BaSrBiInO6 (Pc), Cr on Ba's site, in the growth that favours it most / ML-r²SCAN with HSE06 band edges (remark: further charges may be stable) / E_form (E_F at midgap) 2.1 eV
Mg2HgS3 (Fdd2), Hg vacancy, in the growth that favours it most / ML-r²SCAN with HSE06 band edges (remark: further charges may be stable) / E_form (E_F at midgap) 2.2 eV
Zn3CdTe4 (I-42m), Cd on Zn's site, in the growth that favours it most / ML-r²SCAN+rVV10 with HSE06 band edges (remark: further charges may be stable) / E_form (E_F at midgap) 0.0 eV
terbium oxide selenide (Tb2O2Se) (P-3m1), hydrogen interstitial, under the most favorable growth conditions for the defect / ML-r²SCAN with HSE06 band edges (remark: further charges may be stable) / E_form (E_F at midgap) 1.5 eV
diantimony trisulfide (Sb2S3) (P-1), substitutional germanium on the antimony site, under the most favorable growth conditions for the defect / ML-r²SCAN+rVV10 with HSE06 band edges (remark: further charges may be stable) / E_form (E_F at midgap) 0.8 eV
rubidium gadolinium bis(molybdate) (RbGdMo2O8) (P1), substitutional cadmium on the rubidium site / an ML model of the study of a defect (r²SCAN, against HSE06's band edges, with one trapped carrier's self-interaction removed) (remark: further charges may be stable) / energy of formation of the defect with the Fermi energy at the gap centre, in the growth limit that favours it 0.2 eV
CsBiF4 (Pnma), fluorine monovacancy, under the most favorable growth conditions for the defect / ML-r²SCAN with HSE06 band edges (remark: further charges may be stable) / E_form (E_F at midgap) 0.1 eV
Hg2ZnO3 (Cc), hafnium interstitial, under the most favorable growth conditions for the defect / ML-r²SCAN with HSE06 band edges (remark: further charges may be stable) / E_form (E_F at midgap) 1.3 eV
CaGa2Te4 (I-4), gallium monovacancy, under the most favorable growth conditions for the defect / ML-r²SCAN+rVV10 with HSE06 band edges (remark: further charges may be stable) / E_form (E_F at midgap) 1.4 eV
silver bismuth diselenide (AgBiSe2) (R-3m), substitutional lead on the bismuth site, under the most favorable growth conditions for the defect / ML-r²SCAN with HSE06 band edges (remark: further charges may be stable) / E_form (E_F at midgap) 0.0 eV
GaAl3N4 (Cm), substitutional silicon on the aluminum site, under the most favorable growth conditions for the defect / ML-r²SCAN with HSE06 band edges (remark: further charges may be stable) / E_form (E_F at midgap) -0.2 eV
BaCaTe4 (P4/nbm), substitutional oxygen on the tellurium site, under the most favorable growth conditions for the defect / ML-r²SCAN+rVV10 with HSE06 band edges (remark: further charges may be stable) / E_form (E_F at midgap) 1.8 eV
strontium molybdate(VI) (SrMoO4) (I41/a), substitutional tantalum on the oxygen site, under the most favorable growth conditions for the defect / ML-r²SCAN with HSE06 band edges (remark: further charges may be stable) / E_form (E_F at midgap) 3.1 eV
lanthanum orthoniobate (LaNbO4) (C2/c), niobium interstitial, under the most favorable growth conditions for the defect / ML-r²SCAN with HSE06 band edges (remark: further charges may be stable) / E_form (E_F at midgap) 0.3 eV
CaZn3Hg2As3F3 (C2/m), fluorine on the arsenic site, under the most favorable growth conditions for the defect / ML-r²SCAN with HSE06 band edges (remark: further charges may be stable) / E_form (E_F at midgap) 1.3 eV
SrMg2Bi2 (P-3m1), gallium interstitial, under the most favorable growth conditions for the defect / ML-r²SCAN+rVV10 with HSE06 band edges (remark: further charges may be stable) / E_form (E_F at midgap) 1.7 eV
Cd4Se3S (Pmn21), substitutional chlorine on the sulfur site, under the most favorable growth conditions for the defect / ML-r²SCAN+rVV10 with HSE06 band edges (remark: further charges may be stable) / E_form (E_F at midgap) -0.2 eV
Sr2NbN3 (C2/c), Sr vacancy, in the growth that favours it most / ML-r²SCAN with HSE06 band edges (remark: further charges may be stable) / E_form (E_F at midgap) 2.5 eV
Li2MgO2 (P-3m1), substitutional nitrogen on the oxygen site, under the most favorable growth conditions for the defect / ML-r²SCAN with HSE06 band edges (remark: further charges may be stable) / E_form (E_F at midgap) 1.2 eV
sinoite (disilicon dinitride oxide), magnesium interstitial / an ML model of the study of a defect (r²SCAN, against HSE06's band edges) (remark: further charges may be stable) / energy of formation of the defect with the Fermi energy at the gap centre, in the growth limit that favours it 2.5 eV
Ti2GeO6 (P-31m), F on O's site / an ML model of the study of a defect (r²SCAN, against HSE06's band edges) (remark: further charges may be stable) / energy of formation of the defect with the Fermi energy at the gap centre, in the growth limit that favours it -1.0 eV
BaCuScTe2Se (Cmcm), substitutional carbon on the selenium site, under the most favorable growth conditions for the defect / ML-r²SCAN+rVV10 with HSE06 band edges (remark: further charges may be stable) / E_form (E_F at midgap) 3.6 eV
Sr3ZrO5 (P4/ncc), gallium interstitial, under the most favorable growth conditions for the defect / ML-r²SCAN with HSE06 band edges (remark: further charges may be stable) / E_form (E_F at midgap) 1.8 eV
TeO2 (Pbca), interstitial H, in the growth that favours it most / ML-r²SCAN+rVV10 with HSE06 band edges (remark: further charges may be stable) / E_form (E_F at midgap) 0.4 eV